{"formula": "C40H32N2O2", "sg": "C2", "xc": "ML-r2SCAN+rVV10", "energy difference between the first and second conduction bands [eV]": 0.24}
{"formula": "Be1 Ge1 Lu1", "sg": "P6_3mc, #186", "xc": "ML-r2SCAN", "resistivity × MFP, worst axis [×10⁻¹⁶ Ω m²]": 21.7}